Rough figures, taken from calculations and perturbed at random

approximate HSE gives N on O's site next to a vacancy of O in HfO2 (Pca21) (remark: N_O–v_O(+5) may not be converged; a level of N_O–v_O may be missing) a transition level (5+/3+) above E_v of 1.18 eV.

approximate HSE gives H_{i}–Ca_{Al} in alpha-alumina a transition level (0/2−) above E_v of 5.98 eV.

approximate HSE gives Si on C's site next to Ti on Si's site in 4H-SiC (P63mc) a transition level (3+/+) above E_v of 0.06 eV.

approximate HSE gives As on Si's site next to Ga on Si's site in alpha-quartz SiO2 (P3221) a transition level (0/2−) above E_v of 5.57 eV.